These calculated values have been blurred a little, so none is exact.

The approximate r2SCAN+rVV10 with HSE06 band edges functional places the conduction band offset ΔEc (positive if lower in TiO2) for the orthorhombic ScAlN2(100) [wurtzite (11-20)]/TiO2(101) [I41/amd] heterojunction at 3.29 eV.
Applied to P-4m2 HgCdTe2(100) [zincblende (110)] on Pmc21 ScAlN2(100) [wurtzite (11-20)], approximate r2SCAN+rVV10 with HSE06 band edges gives the conduction band offset ΔEc (positive if lower in ScAlN2) as -3.3 eV.
Based on approximate r2SCAN+rVV10 with HSE06 band edges, the conduction band offset ΔEc (positive if lower in Cu2ZnSnSe4) for the orthorhombic Sr3Sn2O7(100)/tetragonal Cu2ZnSnSe4(100) heterojunction is estimated at 1.57 eV.
Turning to the CaFe2O4-type SrY2O4(001)/α-CdP2(010) heterojunction, the approximate r2SCAN+rVV10 with HSE06 band edges conduction band offset ΔEc (positive if lower in CdP2) amounts to 1.4 eV.
Here the conduction band offset ΔEc (positive if lower in Ca2Ta2O7) for P2/c ScNbO4(110) on Fd-3m Ca2Ta2O7(110) is given by approximate r2SCAN+rVV10 with HSE06 band edges as about -0.2 eV.
The short answer is that the approximate r2SCAN+rVV10 with HSE06 band edges conduction band offset ΔEc (positive if lower in GaSe) for Pnnm FeSe2(001) on P63/mmc GaSe(0001) is about 0.6 eV.
Modelling the hexagonal CaIn2P2(0001)/cubic CeO2(111) heterojunction with approximate r2SCAN+rVV10 with HSE06 band edges, one finds that the conduction band offset ΔEc (positive if lower in CeO2) is 0.02 eV.
We report the approximate r2SCAN+rVV10 with HSE06 band edges conduction band offset ΔEc (positive if lower in Ba2ZnN2) for the tetragonal BaTe3(001)/tetragonal Ba2ZnN2(001) heterojunction as -0.73 eV.
With exchange and correlation described by approximate r2SCAN+rVV10 with HSE06 band edges, the conduction band offset ΔEc (positive if lower in InAs) for the chalcopyrite CuAlTe2(110)/cubic InAs(110) heterojunction is about 1.83 eV.
The approximate r2SCAN+rVV10 with HSE06 band edges functional places the conduction band offset ΔEc (positive if lower in YCrO3) for the cubic Cu3NbS4(110)/perovskite YCrO3(001) heterojunction at about -0.89 eV.
[approximate r2SCAN+rVV10 with HSE06 band edges] The conduction band offset ΔEc (positive if lower in In4Sn3O12) for I-42m Cu2ZnGeS4(110) on P-1 In4Sn3O12(001) is about 0.84 eV.
In the case of the tetragonal Ba2HfS4(110)/hexagonal WS2(0001) heterojunction, the conduction band offset ΔEc (positive if lower in WS2) from approximate r2SCAN+rVV10 with HSE06 band edges is about -0.9 eV.
Here the conduction band offset ΔEc (positive if lower in NaHF2) for the monoclinic InNbO4(010)/rhombohedral NaHF2(01-12) heterojunction is given by approximate r2SCAN+rVV10 with HSE06 band edges as -1.34 eV.
Our approximate r2SCAN+rVV10 with HSE06 band edges estimate of the conduction band offset ΔEc (positive if lower in SrCl2) for the X1-La2SiO5(100)/cubic SrCl2(110) heterojunction is 0.13 eV.
The short answer is that the approximate r2SCAN+rVV10 with HSE06 band edges conduction band offset ΔEc (positive if lower in Sb2Se3) for the cubic TiNiSn(110)/orthorhombic Sb2Se3(100) heterojunction is about -0.32 eV.
